Calculated results with some random noise added

Compound; Space group; Case; Functional; Remark; Result
rhombohedral LaAlO3; -; As_i in the +3 charge state; approximate HSE06; At the highest saddle the closed shell isn't the lowest electronic state; migration barrier (in all three dimensions) 1.39 eV
BN; F-43m; vacancy-mediated calcium diffusion, zinc-blende, on B's site, paired with a vacancy of B, charge -4; approximate r2SCAN; -; diffusion barrier (in all three dimensions) 3.75 eV